1. amorphous PYO3/GaN: ML-r²SCAN with hybrid band edges (remark: a learned potential made the glass; this method failed a lab check) CBO (PYO3 − GaN) 3.17 eV
2. Hf4PdAu (Cmmm), (100) surface: ML-r2SCAN vacuum work function 4.00 eV
3. In(101)–NiSi(011) (MnP structure) interface: ML-r²SCAN+rVV10 (remark: this method failed a lab check) separation work 1.73 J m-2
4. Ba0.5Pb0.5ZrO3/BaHf0.75Ti0.25O3 heterojunction (substrate: BaSnO3(001)): an ML model of a dielectric-dependent hybrid + SOC (remark: this method failed a lab check) CBO (BaHf0.75Ti0.25O3 − Ba0.5Pb0.5ZrO3) -0.62 eV
5. Zr2Rh/CdZnTe2(001) stack: ML-r²SCAN with HSE06 band edges (remark: this method failed a lab check) n-type barrier height 0.62 eV
6. Ga3AgAs2Te2 (P-4m2), migration of the silver vacancy, ion charge: 1, path: the easiest: ML-HSE06 on a learned potential's paths barrier height for migration 0.54 eV
7. ordered Ga0.25Al0.75Sb (P-43m), Al_i migration, ion charge: 3, path: the easiest: ML-r²SCAN on a learned potential's paths barrier height for migration 0.83 eV
8. Tl7AlSb8 (F-43m), interstitial Tl: ML-HSE06 (remark: further charges may be stable) (+1/0) donor level above the valence band 0.12 eV
9. amorphous SiO2/HfO2 with an oxide layer of 50% Ho and 50% Y: ML-r2SCAN (remark: a learned potential made the glass; this method failed a lab check; the HfO2 is largely crystalline) shift in threshold voltage -0.366 V
10. Ba7Ge7Rh5 (Fm-3m), neutral barium vacancy, Ba-rich chemical potentials: ML-r2SCAN ΔEf 1.59 eV
11. Cs2Zr10SN12 (Pmmm), (310) surface: ML-r²SCAN+rVV10 surface energy σ 1.12 J m-2
12. Cd3SeS2 (Immm), (114) face, from the bulk band edges: ML-HSE06 IP 5.77 eV
13. amorphous Nb0.9Ti0.1O2.45 on 4H-SiC: ML-r²SCAN with hybrid band edges (remark: a learned potential made the glass; this method failed a lab check) CBO (Nb0.9Ti0.1O2.45 − 4H-SiC) -0.20 eV
14. Ag5Ir3 (P1): ML-r2SCAN shear modulus G 54 GPa
15. InP/InAs0.6875P0.3125 on GaAs0.8125Sb0.1875(001): ML-HSE06 + SOC (remark: this method failed a lab check) VBO (InP − InAs0.6875P0.3125) -0.46 eV
16. In0.375Ga0.625As/In0.25Al0.6875Ga0.0625As heterojunction (substrate: AlAs0.875Sb0.125(001)): ML-HSE06 + SOC (remark: this method failed a lab check) CBO (In0.25Al0.6875Ga0.0625As − In0.375Ga0.625As) 0.71 eV
17. RaSiO3 (P212121): ML-r2SCAN orientation-averaged linear expansion coefficient α(300 K) 12.3 ppm/°C
18. Li2Ca3Si3Ag4S12 (P1), at T = 300 K: ML-r2SCAN isotopically pure κph 0.55 W m⁻¹ K⁻¹
19. Zn2SrAs2 (Pnma), (111) face: ML-r2SCAN surface energy σ 0.64 J m-2
20. RhO2/Ge(111) stack: ML-r²SCAN with HSE06 band edges (remark: this method failed a lab check) n-type barrier height 0.49 eV
21. ScCr2HfS6 (R3), (12-32) surface: ML-r2SCAN vacuum work function 5.00 eV
22. C10H10N8Ni (P-1): an ML model of an optimally tuned hybrid with spin-orbit coupling predicted E_gap 4.96 eV
23. MnGe2Br4Cl2 (R3): ML-HSE06 high-frequency relative permittivity 4.34
24. BaAgSb(10-12) deposited on AgCl(100): ML-r²SCAN+rVV10 with HSE06 band edges VBO (BaAgSb − AgCl) 2.28 eV